These calculated values have been blurred a little, so none is exact.

Modelling the Si_{Hf}-Ti_{Hf} associate in monoclinic hafnium oxide with approximate HSE06, one finds that the binding energy (positive if they attract) (between neutral defects) is 0.10 eV.
In the approximate HSE06 description of N on O's site next to Si on Sc's site in cubic Sc2O3 (Ia-3), the binding energy (positive if they attract) (between neutral defects) is about 4.0 eV.
The predicted binding energy (positive if they attract) (between neutral defects) for the Ta_{Zr}-Y_{Zr} associate in m-zirconia, using approximate HSE06, is about 4.30 eV.
Note on the B_{N}-Be_{B} associate in h-boron nitride (P63/mmc): binding energy (positive if they attract) (between neutral defects) with approximate HSE06 is 2.0 eV.
Turning to the Ti_{Hf}-H_{i} associate in zircon-type hafnium silicate, the approximate HSE06 binding energy (positive if they attract) (between neutral defects) amounts to 3.07 eV.
We consider P on Si's site next to Zr on Si's site in α-quartz SiO2 (P3221), for which the approximate HSE06 binding energy (positive if they attract) (between neutral defects) is about 0.3 eV.
As for the Al_{Zn}-Sn_{Zn} associate in wurtzite zinc oxide, the binding energy (positive if they attract) (between neutral defects) with approximate HSE06 comes out at about -0.3 eV.
